V10AuSb5 in I422 was studied in ML-DFT-r2SCAN, where its resistivity–mean free path product along the worst axis equals 64 ×10⁻¹⁶ Ω m².
AsRhSb in Pnma was studied in ML-DFT-r2SCAN, where its resistivity–mean free path product along the worst axis equals 59 ×10⁻¹⁶ Ω m².
Ti3Rh5 in Pbam was studied in ML-DFT-r2SCAN, where its resistivity–mean free path product along the worst axis equals 25.9 ×10⁻¹⁶ Ω m².
Sr12CaTi3Sb14 in P4mm was studied in ML-r2SCAN+rVV10, where its resistivity–mean free path product along the worst axis equals 648 ×10⁻¹⁶ Ω m².
Within ML-DFT-r2SCAN, Li3Zr3Al3CrPd18 in Cm is found to have a resistivity–mean free path product along the worst axis of 42.4 ×10⁻¹⁶ Ω m².
Sr3Mg2Sn9 in Immm was studied in ML-DFT-r2SCAN, where its resistivity–mean free path product along the worst axis equals 34.5 ×10⁻¹⁶ Ω m².
TaAg2Pt in Cmcm was studied in ML-DFT-r2SCAN, where its resistivity–mean free path product along the worst axis equals 36.7 ×10⁻¹⁶ Ω m².
Bi7Mo in Pbam was studied in ML-DFT-r2SCAN, where its resistivity–mean free path product along the worst axis equals 56 ×10⁻¹⁶ Ω m².